Machine-learning estimates, not calculations

estimated HSE06 run on zinc-blende SiGe, Al_Ge-P_Si complex, an ordered alloy finished: energy lowering upon pairing, Al_Ge(-1) + P_Si(+1) → Al_Ge–P_Si(0) = 0.68 eV
ML-estimated HSE06 run on zinc-blende GaAs (F-43m), silicon replacing a gallium atom beside phosphorus on the gallium site finished: energy released by the reaction P_Ga(0) + Si_Ga(+1) → P_Ga–Si_Ga(+1) = 0.19 eV
ML-predicted HSE06 run on α-quartz SiO2, C occupying one O site immediately neighbouring Be at a site normally held by Si finished: pair binding energy at total charge -2 = -0.25 eV
ML-predicted HSE06 run on monoclinic ZrO2 (P21/c), Re on the Zr sublattice paired with Te occupying one O site at nearest-neighbour distance finished: Fermi-level-dependent binding energy at the conduction band's bottom = 1.27 eV